Calculated results with some random noise added

beta-silicon nitride, C_Si–C_N / approximate HSE06 / (3+/2+) defect level below the bottom of the conduction band 5.9 eV
ordered Hf0.5Zr0.5O2 (Pc), Sc_Hf–N_O, an ordered alloy / approximate HSE06 (remark: the host may rearrange around N_O–Sc_Hf(+4)) / (4+/3+) defect level below the bottom of the conduction band 4.84 eV
Si2N2O (Cmc21), C on N's site next to N on O's site / approximate HSE06 / (+/0) defect level below the bottom of the conduction band 5.65 eV
zinc-blende Si0.5Ge0.5 (F-43m), F_i–Ga_Si, an ordered alloy / approximate HSE06 (remark: Ga_Si–F_i(0) can rearrange into a lower defect; Ga_Si–F_i can rearrange into a lower defect) / (0/2-) defect level below the bottom of the conduction band 0.35 eV
diamond cubic Si (Fd-3m), Te on Si's site next to a vacancy of Si / approximate HSE06 (remark: at or just beyond a band edge in HSE06) / (2+/+) defect level below the bottom of the conduction band 1.18 eV
zinc-blende GaAs (F-43m), Ga on As's site next to In on Ga's site / approximate HSE06 / (-/2-) defect level below the bottom of the conduction band 0.34 eV